Every entry in this file is a machine-learned estimate of what the listed functional would return, not a calculated or measured result. Some random noise has been added.

For Co on the Si site complexed with N on the Ge site in zinc-blende GeSi (No. 216, alloy in an ordered configuration), the surrogate hybrid DFT (HSE06) pairing energy (neutral pair from neutral constituents, positive = bound) is 1.7 eV.
Surrogate hybrid DFT (HSE06) predicts the binding energy for neutral defects (positive if bound) for a lithium–zirconium defect pair ($\mathrm{Li_{Si}}$–$\mathrm{Zr_{i}}$) in Si-I to be 2.7 eV.
The surrogate hybrid DFT (HSE06) prediction for the interstitial-to-cluster binding energy of the defect in Si (elemental silicon) made by adding one scandium atom in an interstitial position to the vacancy-centred S2V cluster (remark: all defects neutral) is about 2.75 eV.
What does surrogate hybrid DFT (HSE06) give for the binding energy (positive if they attract) (between neutral defects) of Bi on Si's site next to Br on Si's site in zinc-blende SiGe (F-43m, an ordered alloy)? 1.0 eV.
Checked the surrogate hybrid DFT (HSE06) pair binding energy for neutral defects (positive = bound) for the complex formed by a Na interstitial and a W interstitial (Na_i–W_i) in zinc-blende SiGe (ordered alloy structure) and got about 0.9 eV.
The table lists the surrogate hybrid DFT (HSE06) binding energy for neutral defects (positive if bound) for lanthanum at a substitutional site paired with iron at a substitutional site (La(Si)–Fe(Si)) in diamond cubic elemental silicon (No. 227) as 1.76 eV.
If surrogate hybrid DFT (HSE06) is used for the F<sub>Ge</sub>–P<sub>Si</sub> pair in zinc-blende Si<sub>0.5</sub>Ge<sub>0.5</sub> (chemically ordered alloy), the resulting binding energy of the complex for neutral defects (energy cost of separating the pair) is about 1.6 eV.
Result for Co_Si-C_i in diamond cubic Si (Fd-3m), surrogate hybrid DFT (HSE06) level, binding energy of the complex (energy cost of separating the pair) for neutral pair from neutral constituents: 1.8 eV.
Going by surrogate hybrid DFT (HSE06), the cluster binding energy (isolated neutral vacancy and dopants minus the neutral cluster) for the Se2Bi2V complex in diamond-cubic Ge (Fd3̄m, No. 227) should be about 8.02 eV.
The surrogate hybrid DFT (HSE06) data give the total binding energy (neutral cluster relative to all its separate neutral parts, positive if bound) for the Sb3SeV complex in α-germanium as 6.9 eV.
System: a single platinum interstitial held at a vacancy decorated with one Sb on adjacent substitutional sites in α-germanium; functional: surrogate hybrid DFT (HSE06); interstitial detachment energy (cost of moving the added interstitial far from the cluster, all species neutral): 3.55 eV.
In surrogate hybrid DFT (HSE06), the pair binding energy (> 0 is attractive) for neutral defects associated with Re on Si's site next to Ru on Si's site in zinc-blende SiGe (F-43m, an ordered alloy) is 0.40 eV.
Entry for an interstitial Li atom neighboring an interstitial S atom in elemental silicon-I: surrogate hybrid DFT (HSE06) E_bind for neutral defects (energy released on pairing) = 0.4 eV.
In this work, the total complex binding energy (summed formation energies of the neutral constituents minus that of the neutral cluster) for the dopant-decorated vacancy Be2SnV in diamond-cubic Ge at the surrogate hybrid DFT (HSE06) level is about 2.1 eV.
We report the surrogate hybrid DFT (HSE06) pair binding energy (neutral pair from neutral constituents, positive = bound) for the niobium–nickel complex (Nb_i–Ni_i) in α-germanium as about 0.8 eV.
The surrogate hybrid DFT (HSE06) functional places the stepwise interstitial binding energy for the complex formed when a single zirconium interstitial joins a dopant-vacancy complex of composition Al4V in Ge (remark: all defects neutral) at 1.8 eV.
